Rough figures, taken from calculations and perturbed at random

## hexagonal boron nitride, manganese interstitial migration, q=0, unpaired electrons: 3
approximate HSE06 results
migration barrier within the (0 0 1) plane: 0.39 eV

## zircon-type ZrSiO$_4$, hydrogen interstitial migration, q=+1
approximate HSE06 results
E$_m$ along [0 0 1]: 0.21 eV